# Learned estimates of DFT results (not calculations)

* Sc23WSe24S24 (#1): ML-DFT-r2SCAN Young's modulus 76 GPa
* RuGa (#198): ML-DFT-r2SCAN Debye temperature of the mean phonon frequency 337 K
* VPt47Ge16 (#139): ML-DFT-PBEsol magnetisation 0.018 T
* Al6WO12 (#148): ML-DFT-r2SCAN volume 9.03 Å³/atom
* Sr2SeS (#166), T = 300 K: ML-r2SCAN+rVV10 lattice thermal conductivity (c) 8.3 W/(m K)
* Sr4CuSn8 (#25): ML-DFT-r2SCAN elastic constant (C12) 26 GPa
* CaSn2Hf3Te3 (#139): ML-DFT-r2SCAN volume 26.6 Å³/atom
* Rb3HgPbBrClF5 (P21/c): ML-r2SCAN shifted to the HSE06 gap estimated onset above band gap 0.383 eV
* BaSrNiWO6 (#129): ML-r2SCAN+U shifted to the HSE06 gap estimated onset above band gap 0.212 eV
* KNpS2 (#194): ML-r2SCAN+rVV10 electron mass (along c) 0.90 m_e
* CaAu2Ga2 (P4/nmm): ML-DFT-r2SCAN least unscreened plasma energy over polarisations 3.76 eV
* SrTaF7 (#11): ML-DFT-r2SCAN vibrational free energy (600 K) -89 meV/atom
* orthorhombic MgB7(011) contacted by orthorhombic CaAg(010): ML-r2SCAN+rVV10 with HSE06 band edges (remark: this method failed a lab check) hole barrier 1.16 eV
* Ba2Nb3RuO12 (R-3m): ML-r2SCAN+U elastic constant (C11) 219 GPa
* Mg4RhSn3 (#123): ML-DFT-r2SCAN interband ε2 (3 eV) 10.7
* CdSiAsN (I212121): ML-r2SCAN + SOC r2SCAN gap with the coupling 0.87 eV